Values estimated by a neural network for possibly hypothetical materials

ML-r²SCAN+U gives CsFe3(SO3)2F6 in P-3m1 an average elastic wave velocity vm of 2.90 km s⁻¹. ML-r²SCAN gives NaZnVO4 in R3m an average elastic wave velocity vm of 2.75 km s⁻¹. ML-r²SCAN gives MoSb2O6 in P-1 an average elastic wave velocity vm of 2.71 km s⁻¹. ML-r²SCAN predicts that Sr2Ca2Zn2AgPd2Au in I4/mmm has an average elastic wave velocity vm of 1.91 km s⁻¹. ML-r²SCAN+rVV10 predicts that Na6Nb7Te2Se16 in P21/m has an average elastic wave velocity vm of 2.20 km s⁻¹. ML-r²SCAN+rVV10 predicts that technetium triiodide (TcI3) in Pmmn has an average elastic wave velocity vm of 1.33 km s⁻¹. ML-r²SCAN+U predicts that Cu3TiV2(PO4)6 in P1 has an average elastic wave velocity vm of 4.13 km s⁻¹. ML-r²SCAN gives CaLaPt8Ga2 in P6/mmm an average elastic wave velocity vm of 2.37 km s⁻¹. ML-r²SCAN gives LaCaAu2As2 in P-3m1 an average elastic wave velocity vm of 2.26 km s⁻¹. ML-r²SCAN+rVV10 gives Mn2AuS6 in P-1 an average elastic wave velocity vm of 2.21 km s⁻¹. ML-r²SCAN gives Sc9HfZr2 in P4/mmm an average elastic wave velocity vm of 3.04 km s⁻¹. ML-r²SCAN gives LuRu3Ge2 in P6/mmm an average elastic wave velocity vm of 3.09 km s⁻¹. ML-r²SCAN gives Sr2RhIrSn4 in Amm2 an average elastic wave velocity vm of 2.25 km s⁻¹. ML-r²SCAN gives Sc2CuCr in Cmcm an average elastic wave velocity vm of 3.23 km s⁻¹. ML-r²SCAN gives N2PtSn in P4/mmm an average elastic wave velocity vm of 3.07 km s⁻¹. ML-r²SCAN predicts that La2IrAl3Ga4 in P-4m2 has an average elastic wave velocity vm of 2.62 km s⁻¹.